Estimated by a model fitted to DFT

Q: What does surrogate r²SCAN+rVV10 give for cubic barium zirconate (100) covered by trigonal silver subfluoride (10-10) (remark: this method failed a lab check: work of separation)?
A: The work of interfacial separation is 1.45 J/m2.

Task: estimate the surrogate r²SCAN+rVV10 result for molybdenum (110) on YB-terminated yttrium diboride (11−21) (remark: this method has passed no lab check, and failed one on pairs that react).
Answer: work of separation (WoS) 4.27 J/m2

Task: estimate the surrogate r²SCAN+rVV10 result for FeB-type zirconium monogermanide (001) covered by hexagonal niobium diboride (0001).
Answer: work of interfacial separation 3.96 J/m2

Q: What does surrogate r²SCAN+rVV10 give for tetragonal Ti5Si4 (100) covered by AlB2-type ytterbium disilicide (11-20)?
A: The work of interfacial separation is 2.74 J/m2.

Q: What does surrogate r²SCAN+rVV10 give for hexagonal tungsten carbide (10-11) covered by cubic iridium (100)?
A: The work of interfacial separation is 6.05 J/m2.

Q: What does surrogate r²SCAN+rVV10 give for rhombohedral gallium fluoride (0001) covered by orthorhombic niobium monoboride (001) (remark: this method failed a lab check: work of separation)?
A: The work of interfacial separation is 2.5 J/m2.

Task: estimate the surrogate r²SCAN+rVV10 result for orthorhombic Y4C5 (010) covered by hexagonal strontium (10-10).
Answer: work of interfacial separation 1.76 J/m2

Task: estimate the surrogate r²SCAN+rVV10 result for orthorhombic strontium hydride (100) covered by CrB-type tantalum monoboride (111) (remark: this method failed a lab check: work of separation).
Answer: work of interfacial separation 1.91 J/m2

Q: What does surrogate r²SCAN+rVV10 give for orthorhombic Gd3NbO7 (111) covered by orthorhombic SrSn (111) (remark: this method failed a lab check: work of separation)?
A: The work of interfacial separation is 1.13 J/m2.

Q: What does surrogate r²SCAN+rVV10 give for orthorhombic Pb2OClF (010) covered by pyrite-type copper disulfide (100) (remark: this method failed a lab check: work of separation)?
A: The work of interfacial separation is 0.37 J/m2.

Q: What does surrogate r²SCAN+rVV10 give for rhombohedral bismuth (01-12) covered by hexagonal hafnium diboride (0001)?
A: The work of interfacial separation is 2.88 J/m2.

Q: What does surrogate r²SCAN+rVV10 give for indium monoselenide (0001) (P63/mmc) covered by titanium disilicide (021) (Cmcm) (remark: this method failed a lab check: work of separation)?
A: The work of interfacial separation is 0.27 J/m2.

Q: What does surrogate r²SCAN+rVV10 give for P-3m1 Sc2C(01-11) on Cmcm TiSi2(010)?
A: The work of interfacial separation is 2.68 J/m2.

Q: What does surrogate r²SCAN+rVV10 give for pyrite cobalt disulfide (100) covered by cubic HoTl (100)?
A: The work of interfacial separation is 4.2 J/m2.

Q: What does surrogate r²SCAN+rVV10 give for nickel monoaluminide (110) on Pd-terminated PdCoO2 (0001) (remark: this method has passed no lab check, and failed one on pairs that react)?
A: The work of separation (WoS) is 4.85 J/m2.

Q: What does surrogate r²SCAN+rVV10 give for tetragonal TiGa3 (112) covered by fluorite-type nickel disilicide (110)?
A: The work of interfacial separation is 2.2 J/m2.

Task: estimate the surrogate r²SCAN+rVV10 result for orthorhombic rubidium trisulfide (110) covered by monoclinic AsS2 (100).
Answer: work of interfacial separation 0.36 J/m2

Task: estimate the surrogate r²SCAN+rVV10 result for tetragonal diiron boride (001) covered by orthorhombic nickel germanide (001).
Answer: work of interfacial separation 3.6 J/m2

Q: What does surrogate r²SCAN+rVV10 give for P4/mbm V3B2(100) on P6/mmm NbAu2(11-20)?
A: The work of interfacial separation is 4.53 J/m2.

Task: estimate the surrogate r²SCAN+rVV10 result for trigonal silicon nitride (10-10) covered by cubic iridium (110) (remark: this method failed a lab check: work of separation).
Answer: work of interfacial separation 2.9 J/m2

Q: What does surrogate r²SCAN+rVV10 give for tetragonal MnGa (001) covered by orthorhombic Ir2Si (010)?
A: The work of interfacial separation is 4.44 J/m2.

Q: What does surrogate r²SCAN+rVV10 give for cubic zirconium nitride (100) covered by rock-salt mercury polonide (100)?
A: The work of interfacial separation is 1.81 J/m2.

Q: What does surrogate r²SCAN+rVV10 give for fcc platinum (100) covered by cubic SrPd2 (100)?
A: The work of interfacial separation is 3.57 J/m2.

Q: What does surrogate r²SCAN+rVV10 give for chalcopyrite CuBS2 (103) covered by hexagonal YGa2 (10-11) (remark: this method failed a lab check: work of separation)?
A: The work of interfacial separation is 1.19 J/m2.

Task: estimate the surrogate r²SCAN+rVV10 result for Pt3Sn (111) on C54-type titanium disilicide (010) (remark: this method has passed no lab check, and failed one on pairs that react).
Answer: work of separation (WoS) 3.57 J/m2

Q: What does surrogate r²SCAN+rVV10 give for L21 Co2FeAl (111) covered by hexagonal tungsten carbide (10-11)?
A: The work of interfacial separation is 4.56 J/m2.

Task: estimate the surrogate r²SCAN+rVV10 result for Fe(110) on TiSi(001) (FeB structure) (remark: this method has passed no lab check, and failed one on pairs that react).
Answer: work of separation (WoS) 3.95 J/m2

Q: What does surrogate r²SCAN+rVV10 give for hexagonal thallium indium disulfide (0001) covered by hexagonal nickel antimonide (10-10) (remark: this method failed a lab check: work of separation)?
A: The work of interfacial separation is 0.48 J/m2.

Q: What does surrogate r²SCAN+rVV10 give for cubic lead selenide (111) covered by hexagonal BaAgP (0001)?
A: The work of interfacial separation is 1.67 J/m2.

Task: estimate the surrogate r²SCAN+rVV10 result for TiAl(101) on Ta-ended TaB2(0001) (aluminium diboride structure) (remark: this method has passed no lab check, and failed one on pairs that react).
Answer: work of separation (WoS) 4.6 J/m2

Q: What does surrogate r²SCAN+rVV10 give for Cmcm BaZnOS(010) on Pnma YCuS2(100)?
A: The work of interfacial separation is 1.38 J/m2.

Q: What does surrogate r²SCAN+rVV10 give for cubic carbon (100) covered by tetragonal tin(IV) fluoride (001)?
A: The work of interfacial separation is 0.3 J/m2.